1. CoSn<sub>2</sub>/InGaAs<sub>2</sub>(001) contact: ML-r2SCAN interface energy 0.6 J/m²
2. Sr2RhPd3Sc4 (Cmmm): ML-r2SCAN formation energy -0.7 eV/atom
3. SrPdGe3 (I4mm): ML-r2SCAN formation energy -0.6 eV/atom
4. CuTiZr (P4/nmm, #129), (101)-oriented surface: ML-r2SCAN adsorption energy of H by r2SCAN -1.2 eV
5. CaKLu<sub>2</sub>NaO<sub>8</sub>Y<sub>2</sub> (P2<sub>1</sub>/c, #14): ML-r2SCAN hole mass 2.8 m_e
6. LaBi6SbS12 (P21/m): ML-optB88-vdW estimated band gap 1.1 eV
7. Mn<sub>4</sub>Tc (Fmmm, #69): ML-r2SCAN estimated band gap 0.0 eV
8. Cu<sub>4</sub>O<sub>16</sub>Pt<sub>3</sub>Ti<sub>3</sub> (Ibam, #72), (110)-oriented surface: ML-PBEsol ionization potential 6.0 eV
9. CaGe<sub>2</sub>NiPt (I-4m2, #119), point defect V<sub>Ca</sub><sup>0</sup>, Ca-rich limit: ML-r2SCAN formation energy 3.5 eV
10. TmPtSb (F-43m), Sn on Sb's site: ML-HSE06 (remark: further charges may be stable; 4f levels left out) transition level above valence band (0/-1) 0.0 eV
11. non-crystalline Hf<sub>0.93</sub>Sc<sub>0.07</sub>O<sub>1.96</sub>: ML-r²SCAN+rVV10 (remark: a learned potential made the glass) density 9.2 g/cm³
12. non-crystalline silicon lanthanum oxynitride (La/(Si+La) = 0.37, N/(N+O) = 0.55): ML-r²SCAN with HSE06's shift (remark: a learned potential made the glass; this method failed a lab check) estimated Tauc gap 4.1 eV
13. BiCaMg<sub>14</sub> (Amm2, #38), (120)-oriented surface: ML-RPBE adsorption energy of CH3 by RPBE 0.5 eV
14. CsCu<sub>2</sub>Sb (P42<sub>1</sub>2, #90): ML-vdW-DF3-opt2 estimated band gap 0.1 eV
15. Ni(111)/SrF<sub>2</sub>(111) interface: ML-r²SCAN+rVV10 with HSE06 band edges electron barrier 3.5 eV
16. CoLa<sub>3</sub>O<sub>6</sub> (Cmc2<sub>1</sub>, #36), (131)-oriented surface, from the bulk band edges: ML-HSE06 ionization potential 5.6 eV
17. Zn4NiPt3 (P42/mmc): ML-r2SCAN estimated band gap 0.0 eV
18. AuY<sub>4</sub>Zn (F-43m, #216), (111)-oriented surface: ML-r2SCAN surface energy 1.1 J/m2
19. non-crystalline silicon tantalum calcium oxynitride (Ta/(Si+Ta+Ca) = 0.41, Ca/(Si+Ta+Ca) = 0.14, N/(N+O) = 0.17): ML-r2SCAN (remark: a learned potential made the glass) static dielectric constant 11
20. germanium diarsenide (P2<sub>1</sub>/c, #14): ML-r2SCAN static dielectric constant 12
21. SrTa2O3(PO4)2 (R-3m), (0001) surface: ML-r2SCAN surface energy 0.7 J/m2
22. YTe<sub>2</sub>Se homobilayer: ML-r²SCAN+rVV10 (remark: this method failed a lab check) work of separation 0.39 J/m²
23. Rb2O (Fm-3m), (331) surface: ML-r²SCAN+rVV10 surface energy 0.3 J/m2
24. amorphous As oxide: an ML model of a learned potential density 3.5 g/cm³